formula  space group  method  result
P213 RuSi(100) on I-42d AgInS2(101)  -  ML-r2SCAN+rVV10 with HSE06 band edges  conduction band offset ΔEc (positive if lower in AgInS₂) 0.0 eV
AlRhY  P2₁3  ML-DFT-r2SCAN  largest frequency gap in the phonon band structure 81 cm⁻¹